Estimated by a model fitted to DFT

| formula | theory | W_sep [J/m²] |
|---|---|---|
| trigonal SiO2 (10-10)/α-BiTaO4 (010) stack | ML-estimated r2SCAN+rVV10 | 1.9 |